Surrogate-model predictions.

According to ML-r2SCAN with hybrid band edges, Si$_{0.7}$La$_{0.3}$O$_{1.85}$/GaN (remark: a learned potential made the glass; this method failed a lab check) has an electron barrier of 3.3 eV.

At the ML model of a dielectric-dependent hybrid+SOC level, the KTaO$_{3}$–SrZr$_{x}$Ti$_{1-x}$O$_{3}$ (x = 0.75) heterointerface, pseudomorphic on BaZrO$_{3}$(001) (remark: this method failed a lab check) shows a hole barrier from the first layer into the second of 0.3 eV.

At the ML-BEEF-vdW, on RPBE's structures level, a (001)-oriented surface of Na$_{16}$Cd$_{2}$Ga$_{3}$S$_{4}$ [I222, #23] shows an adsorption energy of H by BEEF-vdW of 0.0 eV.

At the ML-r²SCAN level, Ir and B on each other's sites in Ir3B2 [R-3c] (charge: 0) shows an energy to exchange two nearby atoms of 3.0 eV.

At the ML-r2SCAN+rVV10 with HSE06 band edges level, a tetragonal TaNi$_{2}$(001)/cubic SnTe(100) Schottky contact (remark: this method failed a lab check) shows an electron barrier of 0.3 eV.

At the ML-r²SCAN level, dicobalt boride [I4/mcm, #140] shows a mean linear thermal expansion at 300 K of 10 ppm/K.

According to ML-r2SCAN+rVV10, a cubic VIr$_{3}$(110)/cubic YPtSb(110) junction (remark: this method failed a lab check) has a work of separation of 3.4 J/m².

According to ML-r²SCAN, Cs$_{7}$LaRuTa$_{7}$O$_{24}$ [P1, #1] has a shear modulus of 38 GPa.

According to ML-RPBE, a (11$\bar{2}$3)-oriented surface of Na$_{3}$VO$_{3}$Se [R3c, #161] has an adsorption energy of N by RPBE of 2.0 eV.

According to ML-r2SCAN+rVV10, the (30-1) surface of BiAl2HoS6 [P21/m] has a surface energy of 0.6 J/m².

According to ML-r²SCAN, MgHgZn$_{2}$S$_{4}$ [I$\bar{4}$, #82] (temperature: 300) has a mean lattice thermal conductivity with one isotope of each element at 300 K by the Boltzmann equation in r2SCAN of 3 W/(m K).

According to ML-r2SCAN+rVV10, amorphous Al$_{2}$O$_{3}$-Ta$_{2}$O$_{5}$-HfO$_{2}$ (molar ratio 35:27.6:37.4) (remark: a learned potential made the glass) has a Young's modulus of 127 GPa.

According to ML-r²SCAN, ScTi$_{2}$Te$_{4}$ [C2/m, #12] has a formation energy of -1.1 eV per atom.

At the ML-r²SCAN level, CaGeP$_{2}$ [I$\bar{4}$2d, #122] shows an electron effective mass of 0.7 electron masses.

According to ML-r2SCAN+U, Ba$_{2}$PdCrO$_{6}$ [C2/m, #12] has a hole mass of 5 m_e.

According to ML-r2SCAN+rVV10, a (001)-oriented surface of Tl$_{2}$SnTeSe$_{2}$ [Pnma, #62] has a surface energy of 0.3 J/m².